| compound | symmetry | functional | resistivity ρ at 300 K [μΩ-cm] |
|---|---|---|---|
| YPdZn | Pnma | ML-DFT (r2SCAN) | 27.6 |
| tetragonal Ti₂VZn | P4/mmm, No. 123 | ML-DFT (r2SCAN) | 75 |
| Sr2Pu6C15Cl5 | I41/amd | ML-DFT-PBEsol | 112 |
| cubic ScNi₄Ti | F4̄3m, No. 216 | ML-DFT (r2SCAN) | 40.4 |